orthorhombic Ca$_2$NO$_3$V (Pnma), $\mathrm{Y_{Ca}}$ center
functional: an ML model of the study of a defect (r2SCAN, against HSE06's band edges)
remark: further charges may be stable
defect's formation energy in mid-gap, under the growth that favours it: -0.40 eV

hexagonal cadmium sulphide (P6$_4$22), $\mathrm{N_{S}}$ center, growth conditions most conducive to defect formation
functional: ML-r2SCAN+rVV10 with HSE06 band edges
remark: further charges may be stable
formation energy with Fermi level in mid gap: 3.26 eV

monoclinic GaO$_2$SeY (P2$_1$/m), $\mathrm{V_{Se}}$ center, growth conditions most conducive to defect formation
functional: ML-r2SCAN with HSE06 band edges
remark: further charges may be stable
formation energy with Fermi level in mid gap: 2.27 eV

triclinic AuGdLa$_2$O$_6$ (P$\bar{1}$), $\mathrm{V_{O}}$ center, growth conditions most conducive to defect formation
functional: ML-r2SCAN with HSE06 band edges
remark: further charges may be stable
formation energy with Fermi level in mid gap: 1.70 eV

monoclinic Dy$_3$LuO$_6$ (C2), $\mathrm{V_{Dy}}$ center, growth conditions most conducive to defect formation
functional: ML-r2SCAN with HSE06 band edges
remark: further charges may be stable
formation energy with Fermi level in mid gap: 2.54 eV

tetragonal As$_4$BeCdSi$_2$ (I$\bar{4}$), $\mathrm{Ga_{Si}}$ center
functional: an ML model of the study of a defect (r2SCAN, against HSE06's band edges)
remark: further charges may be stable
defect's formation energy in mid-gap, under the growth that favours it: -0.27 eV

tetragonal Ba$_3$O$_6$Y$_2$ (I4/mmm), $\mathrm{C_{O}}$ center, growth conditions most conducive to defect formation
functional: ML-r2SCAN with HSE06 band edges
remark: further charges may be stable
formation energy with Fermi level in mid gap: 2.62 eV

monoclinic As$_3$Ge$_2$Si (C2/m), $\mathrm{N_{As}}$ center, growth conditions most conducive to defect formation
functional: ML-r2SCAN+rVV10 with HSE06 band edges
remark: further charges may be stable
formation energy with Fermi level in mid gap: 2.17 eV

ZnIn2SnP4 (I-42m), S on P's site, in the growth that favours it most
functional: ML-r2SCAN with HSE06 band edges
remark: further charges may be stable
formation energy with Fermi level in mid gap: 0.50 eV

orthorhombic Pd$_3$Se$_8$Ta$_2$ (Pbam), $\mathrm{N_{Se}}$ center, growth conditions most conducive to defect formation
functional: ML-r2SCAN with HSE06 band edges
remark: further charges may be stable
formation energy with Fermi level in mid gap: 2.52 eV

orthorhombic Cu$_2$GeS$_4$Sn (Pmn2$_1$), $\mathrm{V_{Ge}}$ center, growth conditions most conducive to defect formation
functional: ML-r2SCAN with HSE06 band edges
remark: further charges may be stable
formation energy with Fermi level in mid gap: 1.19 eV

monoclinic Cd$_2$Cl$_2$Sb (P2$_1$/c), $\mathrm{V_{Sb}}$ center, growth conditions most conducive to defect formation
functional: ML-r2SCAN+rVV10 with HSE06 band edges
remark: further charges may be stable
formation energy with Fermi level in mid gap: 1.44 eV

cubic CdS$_2$ (Pa$\bar{3}$), $\mathrm{V_{S}}$ center, growth conditions most conducive to defect formation
functional: ML-r2SCAN with HSE06 band edges
remark: further charges may be stable
formation energy with Fermi level in mid gap: 0.77 eV

orthorhombic beryllium aluminate (Cmcm), $\mathrm{F_{O}}$ center, growth conditions most conducive to defect formation
functional: ML-r2SCAN with HSE06 band edges
remark: further charges may be stable
formation energy with Fermi level in mid gap: 0.37 eV

orthorhombic Ga$_2$GeO$_5$ (Cmcm), $\mathrm{F_{O}}$ center, growth conditions most conducive to defect formation
functional: ML-r2SCAN with HSE06 band edges
remark: further charges may be stable
formation energy with Fermi level in mid gap: -0.67 eV

Sr2ZnGe2O7 (P-421m), O vacancy, in the growth that favours it most
functional: ML-r2SCAN with HSE06 band edges
remark: further charges may be stable
formation energy with Fermi level in mid gap: 0.59 eV

orthorhombic CsLuMgTe$_3$ (Cmcm), $\mathrm{N_{Te}}$ center, growth conditions most conducive to defect formation
functional: ML-r2SCAN+rVV10 with HSE06 band edges
remark: further charges may be stable
formation energy with Fermi level in mid gap: 1.31 eV

triclinic Ca$_3$HfP$_6$Th$_2$ (P$\bar{1}$), $\mathrm{La_{Th}}$ center
functional: an ML model of the study of a defect (r2SCAN, against HSE06's band edges)
remark: further charges may be stable
defect's formation energy in mid-gap, under the growth that favours it: 0.55 eV

cubic AlAs$_4$In$_3$ (P$\bar{4}$3m), $\mathrm{Ir_{In}}$ center, growth conditions most conducive to defect formation
functional: ML-r2SCAN+rVV10 with HSE06 band edges
remark: further charges may be stable
formation energy with Fermi level in mid gap: 2.84 eV

monoclinic niobium trisulfide (P2$_1$/c), $\mathrm{P_{S}}$ center, growth conditions most conducive to defect formation
functional: ML-r2SCAN+rVV10 with HSE06 band edges
remark: further charges may be stable
formation energy with Fermi level in mid gap: 1.17 eV

orthorhombic AgS$_3$SnY (Pnnm), $\mathrm{H_{i}}$ center
functional: an ML model of the study of a defect (r2SCAN+rVV10, against HSE06's band edges)
remark: further charges may be stable
defect's formation energy in mid-gap, under the growth that favours it: 1.48 eV

IrSbS3 (Pnma), C on Sb's site, in the growth that favours it most
functional: ML-r2SCAN with HSE06 band edges
remark: further charges may be stable
formation energy with Fermi level in mid gap: 2.79 eV

monoclinic AsBiIr$_2$Ti$_2$ (Pm), $\mathrm{Al_{As}}$ center, growth conditions most conducive to defect formation
functional: ML-r2SCAN with HSE06 band edges
remark: further charges may be stable
formation energy with Fermi level in mid gap: 0.10 eV

cubic Be$_4$S$_4$Se$_4$Te$_3$W$_2$ (P$\bar{4}$3m), $\mathrm{H_{i}}$ center, growth conditions most conducive to defect formation
functional: ML-r2SCAN+rVV10 with HSE06 band edges
remark: further charges may be stable
formation energy with Fermi level in mid gap: 1.42 eV

hexagonal silicon carbide (P6$_3$mc), $\mathrm{Y_{Si}}$ center
functional: an ML model of the study of a defect (r2SCAN, against HSE06's band edges)
remark: further charges may be stable
defect's formation energy in mid-gap, under the growth that favours it: 4.36 eV

triclinic AsBi$_3$O$_7$ (P$\bar{1}$), $\mathrm{O_{i}}$ center, growth conditions most conducive to defect formation
functional: ML-r2SCAN with HSE06 band edges
remark: further charges may be stable
formation energy with Fermi level in mid gap: 1.05 eV

tetragonal Ga$_2$GeTe (I$\bar{4}$2d), $\mathrm{N_{Te}}$ center, growth conditions most conducive to defect formation
functional: ML-r2SCAN+rVV10 with HSE06 band edges
remark: further charges may be stable
formation energy with Fermi level in mid gap: 2.00 eV

hexagonal magnesium telluride (P6$_3$mc), $\mathrm{Sb_{Te}}$ center, growth conditions most conducive to defect formation
functional: ML-r2SCAN+rVV10 with HSE06 band edges
remark: further charges may be stable
formation energy with Fermi level in mid gap: 0.80 eV

orthorhombic strontium tellurate (Pbcn), $\mathrm{N_{O}}$ center, growth conditions most conducive to defect formation
functional: ML-r2SCAN with HSE06 band edges
remark: further charges may be stable
formation energy with Fermi level in mid gap: 4.39 eV

tetragonal BeMgS$_2$ (I$\bar{4}$2d), $\mathrm{C_{S}}$ center, growth conditions most conducive to defect formation
functional: ML-r2SCAN with HSE06 band edges
remark: further charges may be stable
formation energy with Fermi level in mid gap: 3.68 eV

rhombohedral AlB$_6$O$_{18}$ScSr$_6$ (R$\bar{3}$), $\mathrm{F_{O}}$ center, growth conditions most conducive to defect formation
functional: ML-r2SCAN with HSE06 band edges
remark: further charges may be stable
formation energy with Fermi level in mid gap: 0.80 eV

SnSi2C3 (Cmc21), interstitial Zn
functional: an ML model of the study of a defect (r2SCAN+rVV10, against HSE06's band edges)
remark: further charges may be stable
defect's formation energy in mid-gap, under the growth that favours it: 4.76 eV